Estimates, from a fitted model

Columns: ML-estimated E_g [electron volts]; ML-estimated Youngs modulus [GPa]
Y4GaSbSe9 (Aea2, no. 41), 1.51 69
Na3O10Pd3TaTb2, 1.54 140
SrIn2Ir4Si4, 0.32 190
cesium gallium tin telluride Cs2Ga6Sn3Te14 (P-3m1, no. 164), 1.08 31
CsPrP2S6, 3.22 32
Li0.9Na0.1PrO2, 4.89 140
molybdenum iridium sulfide Mo0.98Ir0.02S2, 1.84 100
SrS0.7Se0.3, 3.98 80
Ru1.2Ir0.8MnSrO6, 0.34 150
rubidium scandium yttrium telluride RbSc0.97Y0.03Te2, 1.64 47
Mn2CoO3, 3.08 150
sodium lithium iodide Na0.98Li0.02I, 5.77 21
Si0.06Ge1.94S3, 2.50 31
sodium gadolinium selenide NaGdSe2, 3.02 59
K2Sb4Zn5, 0.39 32
AgGa0.37In0.63Se2, 1.46 42
Si3Bi3Rh (Cm, no. 8), 0.39 90
Li3Ca0.6Sr0.4MnN3 (R-3, no. 148), 1.25 140
Ca3Zr2O7, 5.49 200
CsSnCl1.08Br1.92, 2.09 24
Ba0.05Cd0.95Ge2Na2Se6, 2.34 29
Sm0.5Ho0.5ScO3, 5.47 220
NaInSe0.3S1.7, 2.84 62
lithium mercury phosphide Li4HgP2, 1.43 62